{"compound": "Au1 Hf2 In1 S5", "space_group": "Pnnm", "method": "ML-r²SCAN+D4", "modulus of rigidity [GPa]": 24.4}